Estimates for ideal, clean interfaces

formula; theory; remark; result
film of SrCN2 (01-12) on ZnSnP2 (100); estimated r²SCAN+rVV10; -; separation work 0.32 J/m2
film of Nb (110) on ScPO4 (100) (zircon type); estimated r²SCAN+rVV10; this method failed a lab check: a work of adhesion's change between two substrates; ideal work of separation (W_sep) 1.16 J/m2